## ordered Sn0.875Ge0.125O2 (Immm, orthorhombic), interstitial hydrogen (H_i)
an ML model of the study of a defect (r2SCAN, against HSE06's band edges) results
remark: further charges may be stable
defect formation enthalpy at mid-gap E_F under the growth conditions most favourable to the defect: -0.55 eV

## germanium(IV) sulfide (P21/c, monoclinic), fluorine-for-sulfur substitution (F_S)
an ML model of the study of a defect (r2SCAN+rVV10, against HSE06's band edges, with one trapped carrier's self-interaction removed) results
remark: further charges may be stable
defect formation enthalpy at mid-gap E_F under the growth conditions most favourable to the defect: 1.18 eV

## Cs3Y(PO4)2 (P21, monoclinic), neodymium-for-yttrium substitution (Nd_Y), in the growth environment that most promotes this defect
ML-r2SCAN with HSE06 band edges results
remark: further charges may be stable
midgap formation energy: -0.06 eV

## NaAsSe2 (Cc, monoclinic), nitrogen-for-selenium substitution (N_Se), in the growth environment that most promotes this defect
ML-r2SCAN with HSE06 band edges results
remark: further charges may be stable
midgap formation energy: 2.89 eV

## boron nitride (P63mc, hexagonal), rhodium-for-boron substitution (Rh_B), in the growth environment that most promotes this defect
ML-r2SCAN with HSE06 band edges results
remark: further charges may be stable
midgap formation energy: 7.23 eV

## La3Cu3Bi4 (I-43d, cubic), interstitial hydrogen (H_i)
an ML model of the study of a defect (r2SCAN+rVV10, against HSE06's band edges) results
remark: further charges may be stable
defect formation enthalpy at mid-gap E_F under the growth conditions most favourable to the defect: 1.35 eV

## ordered InSb0.5As0.5 (I-42d, tetragonal), carbon-for-antimony substitution (C_Sb), in the growth environment that most promotes this defect
ML-r2SCAN+rVV10 with HSE06 band edges results
remark: further charges may be stable
midgap formation energy: 2.77 eV

## NaCa2Si3O8(OH) (P-1, triclinic), cobalt-for-silicon substitution (Co_Si), in the growth environment that most promotes this defect
ML-r2SCAN with HSE06 band edges results
remark: further charges may be stable
midgap formation energy: 1.01 eV

## AGGS (I-4, tetragonal), cobalt-for-germanium substitution (Co_Ge), in the growth environment that most promotes this defect
ML-r2SCAN with HSE06 band edges results
remark: further charges may be stable
midgap formation energy: 1.04 eV

## magnesium telluride (F-43m, cubic), aluminum-for-magnesium substitution (Al_Mg)
an ML model of the study of a defect (r2SCAN+rVV10, against HSE06's band edges) results
remark: further charges may be stable
defect formation enthalpy at mid-gap E_F under the growth conditions most favourable to the defect: 0.11 eV

## loellingite iron diarsenide, interstitial hydrogen (H_i), in the growth environment that most promotes this defect
ML-r2SCAN with HSE06 band edges results
remark: further charges may be stable
midgap formation energy: 1.38 eV

## NaHg2InTe4 (I-42m), Te vacancy, in the growth that favours it most
ML-r2SCAN with HSE06 band edges results
remark: further charges may be stable
midgap formation energy: 1.19 eV

## Pr3NbO4I6 (P63/m, hexagonal), calcium-for-oxygen substitution (Ca_O)
an ML model of the study of a defect (r2SCAN+rVV10, against HSE06's band edges, with one trapped carrier's self-interaction removed) results
remark: further charges may be stable
defect formation enthalpy at mid-gap E_F under the growth conditions most favourable to the defect: 2.54 eV

## LaMgTiN3 (Cc, monoclinic), interstitial potassium (K_i)
an ML model of the study of a defect (r2SCAN, against HSE06's band edges, with one trapped carrier's self-interaction removed) results
remark: further charges may be stable
defect formation enthalpy at mid-gap E_F under the growth conditions most favourable to the defect: 3.75 eV

## Cu2HgSiTe2Se2 (C2, monoclinic), interstitial cobalt (Co_i)
an ML model of the study of a defect (r2SCAN+rVV10, against HSE06's band edges) results
remark: further charges may be stable
defect formation enthalpy at mid-gap E_F under the growth conditions most favourable to the defect: 2.02 eV

## BiCuW2O8 (P-1, triclinic), tin-for-bismuth substitution (Sn_Bi), in the growth environment that most promotes this defect
ML-r2SCAN with HSE06 band edges results
remark: further charges may be stable
midgap formation energy: 1.13 eV

## tetraphosphorus pentasulfide (P21, monoclinic), carbon-for-phosphorus substitution (C_P), in the growth environment that most promotes this defect
ML-r2SCAN with HSE06 band edges results
remark: further charges may be stable
midgap formation energy: 1.87 eV

## C36H16N4O2 (P-1), interstitial B, in the growth that favours it most
ML-r2SCAN+rVV10 with HSE06 band edges results
remark: further charges may be stable
midgap formation energy: 3.34 eV

## CaIn2P2 (P63/mmc), interstitial Li, in the growth that favours it most
ML-r2SCAN with HSE06 band edges results
remark: further charges may be stable
midgap formation energy: 1.14 eV

## AgCu2SbS4 (I-42m), interstitial H, in the growth that favours it most
ML-r2SCAN with HSE06 band edges results
remark: further charges may be stable
midgap formation energy: 1.25 eV

## BaSn2O3 (C2/c), Tm on Sn's site, in the growth that favours it most
ML-r2SCAN with HSE06 band edges results
remark: further charges may be stable
midgap formation energy: 1.78 eV

## K2Tl2P2S6 (C2/m), P on Tl's site, in the growth that favours it most
ML-r2SCAN with HSE06 band edges results
remark: further charges may be stable
midgap formation energy: 1.46 eV

## FeTeS (Pmn21), Zn on Te's site
an ML model of the study of a defect (r2SCAN+rVV10, against HSE06's band edges) results
remark: further charges may be stable
defect formation enthalpy at mid-gap E_F under the growth conditions most favourable to the defect: 2.11 eV

## Se2S (P21/c, monoclinic), interstitial hydrogen (H_i)
an ML model of the study of a defect (r2SCAN+rVV10, against HSE06's band edges) results
remark: further charges may be stable
defect formation enthalpy at mid-gap E_F under the growth conditions most favourable to the defect: 1.39 eV

## CaMg2As2 (P-3m1, trigonal), interstitial lithium (Li_i), in the growth environment that most promotes this defect
ML-r2SCAN with HSE06 band edges results
remark: further charges may be stable
midgap formation energy: 0.22 eV

## Li3BiTe3 (R-3, rhombohedral), arsenic-for-tellurium substitution (As_Te)
an ML model of the study of a defect (r2SCAN+rVV10, against HSE06's band edges, with one trapped carrier's self-interaction removed) results
remark: further charges may be stable
defect formation enthalpy at mid-gap E_F under the growth conditions most favourable to the defect: 0.61 eV

## In2Ti2O7 (C2/m), F on O's site, in the growth that favours it most
ML-r2SCAN with HSE06 band edges results
remark: further charges may be stable
midgap formation energy: -0.58 eV

## Ca3SeTe2 (P-3m1, trigonal), native tellurium interstitial (Te_i), in the growth environment that most promotes this defect
ML-r2SCAN with HSE06 band edges results
remark: further charges may be stable
midgap formation energy: 2.50 eV

## Na3Pu2TlCr4S12 (P21/c, monoclinic), antisite Na on the Pu sublattice, in the growth that favours it most
ML-r2SCAN with HSE06 band edges results
remark: further charges may be stable
midgap formation energy: 0.60 eV

## ordered W0.5Mo0.5S2 (Cmm2, orthorhombic), thulium-for-tungsten substitution (Tm_W), in the growth environment that most promotes this defect
ML-r2SCAN+rVV10 with HSE06 band edges results
remark: further charges may be stable
midgap formation energy: 3.26 eV

## BaTeS2 (Imm2, orthorhombic), native barium interstitial (Ba_i), in the growth environment that most promotes this defect
ML-r2SCAN+rVV10 with HSE06 band edges results
remark: further charges may be stable
midgap formation energy: 3.10 eV

## K4BeGa3As3P14 (P1, triclinic), oxygen-for-phosphorus substitution (O_P), in the growth environment that most promotes this defect
ML-r2SCAN with HSE06 band edges results
remark: further charges may be stable
midgap formation energy: 2.06 eV